ML estimates for known or invented materials (not first-principles results)

The (10-1) surface plane of Ca4HfN4 [P21/c] (from the bulk band edges) was studied in ML-r²SCAN, where its ionization potential equals 2.99 eV.

As in hcp Co at 500 K was studied in ML-r²SCAN, where its segregation free energy at grain boundaries (ΔF_seg) equals -0.51 eV.

Within ML-r2SCAN+rVV10 with HSE06 band edges, a cobalt aluminide (110)/zinc gallate (001) stack is found to have an n-type Schottky barrier height of 0.67 eV.

Within ML-r2SCAN+rVV10, orthorhombic platinum dioxide (010) covered by C40 tantalum digermanide (10-10) (remark: this method failed a lab check) is found to have a work of separation per unit area of 4.09 J/m^2.

Within ML-r2SCAN+rVV10, RbKHCl3 [P21/m] is found to have an average electron effective mass of 0.52 mₑ.

Within ML-r2SCAN+rVV10, the (11-3) surface plane of Nd8C4Se3 [C2/m] is found to have a surface formation energy of 0.85 J/m^2.

Y2TiSi4Pd2C [R3m] was studied in ML-r²SCAN, where its bulk modulus equals 132 GPa.

Within ML-r2SCAN+rVV10, amorphous La46Hf36Al18 oxide (remark: a learned potential made the glass) is found to have a Young's modulus of 104 GPa.

Mg2RuGe [Fm-3m] was studied in ML-PBEsol+SOC, where its intrinsic resistivity at 300 K equals 26.2 μΩ-cm.

Within an ML model of the study of adsorption in HSE06 (starting from r2SCAN's structures), the (10-2) surface plane of Ba2SrNpO6 [P21/c] is found to have an E_ads of OH (HSE06) of 0.63 eV.

Within ML-r2SCAN+rVV10, a lanthanum(111)/tin dioxide (101) stack (remark: this method failed a lab check) is found to have an interface separation energy of 4.15 J/m^2.

La5PtIn [P4/mmm] was studied in ML-r²SCAN, where its plasma frequency equals 2.94 eV.

Within ML-r2SCAN with HSE06 band edges, Ni incorporated on the Mg sublattice (Ni(Mg)) in Li2MgGe [P-43m] (remark: further charges may be stable) is found to have a (0/−) level relative to the valence band maximum of 0.04 eV.

Within ML-r2SCAN with HSE06 band edges, ScRh on Ge(001) (remark: this method failed a lab check) is found to have an n-type Schottky barrier height of 0.32 eV.

the 3C-SiC(001)/lutetium interface was studied in ML-r2SCAN with HSE06 band edges (remark: this method failed a lab check), where its n-type Schottky barrier height equals 0.36 eV.

Within ML-r²SCAN, a neutral vacancy on the Se sublattice (V(Se)) in Ag3As3PAu9Se16 [Pmn21] (Se-rich) is found to have a defect formation energy of 0.69 eV.

Ca3Ho2Ti5 [Fmmm] was studied in ML-r²SCAN, where its intrinsic resistivity at 300 K equals 123 μΩ-cm.

Within an ML model of a learned potential, amorphous Sb14Ge6Te51Se29 is found to have a dens. of 5.37 g cm⁻³.

SrNi2Al2 [Cmcm] was studied in ML-r²SCAN, where its enthalpy of formation equals -0.44 eV atom⁻¹.

Within ML-r2SCAN+rVV10 with HSE06 band edges, a platinum(111)/potassium chloride (001) stack is found to have an n-type Schottky barrier height of 3.73 eV.

Within ML-r2SCAN with HSE06's shift, amorphous Hf0.57La0.3Ba0.13O1.72 (remark: a learned potential made the glass; this method failed a lab check) is found to have an estimated Tauc optical gap of 5.42 eV.

Within ML-r2SCAN and r2SCAN+rVV10, Tl2Te3 [Cc] is found to have a total (electronic + ionic) dielectric constant of 50.3.

Mg/V site exchange in Mg4VRh5 [P4/mmm] (charge: 0) was studied in ML-r²SCAN, where its defect formation energy E_form of a closely spaced antisite pair equals 0.19 eV.

ML gallium(II) sulfide contacted by rhodium(100) was studied in ML-r2SCAN+rVV10 with HSE06 band edges (remark: this method failed a lab check), where its n-type Schottky barrier height equals 1.05 eV.

Within ML-r2SCAN with HSE06's shift, amorphous Si0.4S0.35Sb0.25 (remark: a learned potential made the glass; this method failed a lab check) is found to have an estimated Tauc optical gap of 1.11 eV.

amorphous Zr70Co30 oxide was studied in ML-r2SCAN+rVV10 (remark: a learned potential made the glass), where its ΔE_f equals -3.23 eV atom⁻¹.

Within ML-r2SCAN+rVV10, hexagonal potassium phosphide (0001) covered by rock-salt potassium fluoride (100) (remark: this method failed a lab check) is found to have a work of separation per unit area of 0.26 J/m^2.

Within ML-r2SCAN+rVV10 with HSE06 band edges, Gd on Ag's site in Ag2In2Se3S [C2] (in the growth that favours it most) (remark: further charges may be stable) is found to have a defect formation energy at mid-gap of 1.59 eV.

The (010) surface plane of LaY5Se4 [Immm] was studied in ML-r²SCAN, where its workfunction equals 2.69 eV.

Ni5C3N [P3m1] was studied in ML-r2SCAN+rVV10, where its bulk modulus equals 252 GPa.

Within ML-r2SCAN+rVV10, the (001) surface plane of Ca2GeSb2 [P21/c] (from the bulk band edges) is found to have an ionization potential of 3.88 eV.

Within ML-evGW0, Al2GeTe5 [Fm-3] is found to have an estimated band gap of 0.89 eV.